# Values estimated by a neural network for real and hypothetical materials (not simulated directly)

When Ca2Sn2Bi3 in C2/m is calculated with ML-r2SCAN+rVV10, the width of hyperbolic range is 0.08 eV.